Estimated by a model fitted to DFT

According to surrogate r2SCAN+rVV10, cerium (001) on a lanthanum indate (100) substrate (remark: this method failed a lab check: a work of adhesion's change between two substrates) has an ideal work of separation (W_sep) of 2.81 J/m2.

According to surrogate r2SCAN+rVV10, ZrNi₃ (10-10) grown on gallium (111) has a separation work of 3.23 J/m2.

According to surrogate r2SCAN+rVV10, Cr(110) on MgAl2O4(001) (spinel structure) (remark: this method failed a lab check: a work of adhesion's change between two substrates) has an ideal work of separation (W_sep) of 1.31 J/m2.

According to surrogate r2SCAN+rVV10, ScAuSn (100) grown on SnF₃ (100) has a separation work of 0.98 J/m2.

At the surrogate r2SCAN+rVV10 level, lanthanum (001) on a lithium tantalate (10−10) substrate (remark: this method failed a lab check: a work of adhesion's change between two substrates) shows an ideal work of separation (W_sep) of 1.54 J/m2.

According to surrogate r2SCAN+rVV10, nickel (111) on a beryllium aluminate (100) substrate (remark: this method failed a lab check: a work of adhesion's change between two substrates) has an ideal work of separation (W_sep) of 1.8 J/m2.

At the surrogate r2SCAN+rVV10 level, CoPt (100) grown on cubic cadmium sulfide (111)B (remark: this method failed a lab check: work of separation) shows a separation work of 2.1 J/m2.

At the surrogate r2SCAN+rVV10 level, tantalum (110) grown on strontium tungstate (001) (remark: this method failed a lab check: work of separation) shows a separation work of 1.82 J/m2.

According to surrogate r2SCAN+rVV10, antimony (0001) on a Ti-terminated Ti₂SC (0001) substrate (remark: this method has passed no lab check, and failed one on pairs that react) has an ideal work of separation (W_sep) of 2.32 J/m2.

At the surrogate r2SCAN+rVV10 level, TaNi₃ (010) grown on indium antimonide (110) (remark: this method failed a lab check: work of separation) shows a separation work of 2.72 J/m2.

At the surrogate r2SCAN+rVV10 level, bismuth (0001) grown on nickel nitride (0001) shows a separation work of 1.61 J/m2.

At the surrogate r2SCAN+rVV10 level, Nb₃Te (111) grown on iridium monosilicide (010) shows a separation work of 3.76 J/m2.

At the surrogate r2SCAN+rVV10 level, osmium (0001) grown on lithium (111) shows a separation work of 2.73 J/m2.

According to surrogate r2SCAN+rVV10, P6/mmm MgB2(10-10) on C2/m CuNbO3(110) (remark: this method failed a lab check: work of separation) has a separation work of 2.81 J/m2.

At the surrogate r2SCAN+rVV10 level, copper (111) grown on cesium peroxide (010) (remark: this method failed a lab check: work of separation) shows a separation work of 0.64 J/m2.

According to surrogate r2SCAN+rVV10, LaMg (100) grown on tantalum diboride (10-11) has a separation work of 2.53 J/m2.